Surrogate-model predictions

ML-estimated HSE06 gives a pair made of Lu on the Hf site and a vacancy on the Hf sublattice in baddeleyite-type HfO₂ an Eb for (Lu_Hf–V_Hf)′ formed from Lu_Hf′ + V_Hf× (positive means attraction) of 0.25 eV.